Approximate values from a learned model

* FePt (100) contact on BaO (100): ML-r2SCAN+rVV10 with HSE06 band edges (remark: this method failed a lab check) n-type barrier height 0.42 eV
* LiZn (111) contact on Na2S (111): ML-r2SCAN+rVV10 with HSE06 band edges (remark: this method failed a lab check) n-type barrier height 0.59 eV
* RuO2 (100) contact on Cu2HgGeS4 (001): ML-r2SCAN+rVV10 with HSE06 band edges (remark: this method failed a lab check) n-type barrier height 0.61 eV
* TmAu (100) contact on CuNbO3 (110): ML-r2SCAN+rVV10 with HSE06 band edges (remark: this method failed a lab check; 4f levels left out) n-type barrier height 0.28 eV
* Al (110) contact on Ca3V2O8 (201): ML-r2SCAN+rVV10 with HSE06 band edges (remark: this method failed a lab check) n-type barrier height 0.50 eV
* Pm-3m SrTl(111) on R-3 CaSnO3(10-14): ML-r2SCAN+rVV10 with HSE06 band edges (remark: this method failed a lab check) n-type barrier height 0.53 eV
* VIr3 (100) contact on BiOCl (001): ML-r2SCAN+rVV10 with HSE06 band edges (remark: this method failed a lab check) n-type barrier height -0.25 eV
* Pt5Se4 (001) contact on AgGaS2 (101): ML-r2SCAN+rVV10 with HSE06 band edges (remark: this method failed a lab check) n-type barrier height 1.30 eV
* YCu5 (10-10) contact on BaMg2P2 (0001): ML-r2SCAN+rVV10 with HSE06 band edges (remark: this method failed a lab check) n-type barrier height 0.31 eV
* RuB2 (110) contact on Ca3VN3 (010): ML-r2SCAN+rVV10 with HSE06 band edges (remark: this method failed a lab check) n-type barrier height 1.20 eV
* MoP (10-10) contact on WO3 (001): ML-r2SCAN+rVV10 with HSE06 band edges (remark: this method failed a lab check) n-type barrier height -0.63 eV
* NiMnSb (111) contact on KDyS2 (10-14), lattice match 2: ML-r2SCAN+rVV10 with HSE06 band edges (remark: this method failed a lab check; 4f levels left out) n-type barrier height 0.75 eV
* Mo2C (010) contact on zinc-blende BN (110): ML-r2SCAN+rVV10 with HSE06 band edges (remark: this method failed a lab check) n-type barrier height 3.24 eV
* Zr5Te4 (100) contact on rhombohedral Ga2O3 (0001): ML-r2SCAN+rVV10 with HSE06 band edges (remark: this method failed a lab check) n-type barrier height 0.50 eV
* Mg (0001) contact on orthorhombic perovskite BaTiO3 (010): ML-r2SCAN+rVV10 with HSE06 band edges (remark: this method failed a lab check) n-type barrier height 0.15 eV
* HfSiS (001) contact on SrGeO3 (10-1): ML-r2SCAN+rVV10 with HSE06 band edges (remark: this method failed a lab check) n-type barrier height 0.82 eV
* HoHg (110) contact on SrO (100), lattice match 2: ML-r2SCAN+rVV10 with HSE06 band edges (remark: this method failed a lab check; 4f levels left out) n-type barrier height 0.41 eV
* NdB6 (111) contact on SrGeTeO6 (0001): ML-r2SCAN+rVV10 with HSE06 band edges (remark: this method failed a lab check; 4f levels left out) n-type barrier height 1.98 eV
* Cr (111) contact on Cu2HgSiS4 (010), lattice match 2: ML-r2SCAN+rVV10 with HSE06 band edges (remark: this method failed a lab check) n-type barrier height 0.79 eV
* LuS (100) contact on XeIF7 (112): ML-r2SCAN+rVV10 with HSE06 band edges (remark: this method failed a lab check) n-type barrier height 1.09 eV
* MoP (10-10) contact on YTaO4 (010): ML-r2SCAN+rVV10 with HSE06 band edges (remark: this method failed a lab check) n-type barrier height 1.57 eV
* Al (100) contact on LaOF (101): ML-r2SCAN+rVV10 with HSE06 band edges (remark: this method failed a lab check) n-type barrier height 2.41 eV
* I4/mmm Pt2Si(101) on Fd-3m MgIn2S4(100): ML-r2SCAN+rVV10 with HSE06 band edges (remark: this method failed a lab check) n-type barrier height 0.59 eV
* PtSi (100) contact on La2O2S (0001): ML-r2SCAN+rVV10 with HSE06 band edges (remark: this method failed a lab check) n-type barrier height 1.37 eV